Task: estimate the ML model of a dielectric-dependent hybrid + SOC result for the β-Al0.25In0.25Ga1.5O3/β-Ga1.5Al0.5O3 interface on a (010) β-Al0.75Ga1.25O3 substrate (remark: this method failed a lab check).
Answer: conduction band offset of the second layer with respect to the first layer 0.6 eV

Q: What does an ML model of a dielectric-dependent hybrid + SOC give for the Pb0.5Ca0.5SnO3/SrSnO3 interface on a (001) AgNbO3 substrate (remark: this method failed a lab check)?
A: The conduction band offset of the second layer with respect to the first layer is -0.4 eV.

Q: What does an ML model of a dielectric-dependent hybrid + SOC give for β-Al0.75In0.5Ga0.75O3/β-AlIn0.5Ga0.5O3 on β-Al1.25Ga0.75O3(001) (remark: this method failed a lab check)?
A: The conduction band offset of the second layer with respect to the first layer is 0.1 eV.

Q: What does an ML model of a dielectric-dependent hybrid + SOC give for the Pb0.5Ba0.5ZrO3/PbHfO3 interface on a (001) PbSnO3 substrate (remark: this method failed a lab check)?
A: The conduction band offset of the second layer with respect to the first layer is -0.6 eV.

Task: estimate the ML model of a dielectric-dependent hybrid + SOC result for the Y0.5Bi0.5Al0.75Sc0.25O3/PbGeO3 interface on a (001) SrTiO3 substrate (remark: this method failed a lab check).
Answer: conduction band offset of the second layer with respect to the first layer -3.1 eV

Task: estimate the ML model of a dielectric-dependent hybrid + SOC result for the β-Ga1.25Al0.75O3/β-In0.5Al0.5GaO3 interface on a (001) β-Al1.25In0.5Ga0.25O3 substrate (remark: this method failed a lab check).
Answer: conduction band offset of the second layer with respect to the first layer -0.6 eV

Q: What does an ML model of a dielectric-dependent hybrid + SOC give for the CaTi0.5Sn0.5O3/KTaO3 interface on a (001) KNbO3 substrate (remark: this method failed a lab check)?
A: The conduction band offset of the second layer with respect to the first layer is -1.0 eV.

Q: What does an ML model of a dielectric-dependent hybrid + SOC give for the LaGaO3/Ag0.5K0.5SbO3 interface on a (001) La0.5Y0.5ScO3 substrate (remark: this method failed a lab check)?
A: The conduction band offset of the second layer with respect to the first layer is -3.7 eV.